Surrogate-model predictions

We ran ML-predicted HSE06 on a complex of a vanadium interstitial defect and an yttrium atom occupying a hafnium lattice site in HfO₂ [No. 29] (remark: shallow levels aren't counted) and found that its (-1/-2) charge transition level above the VBM is 5.04 eV.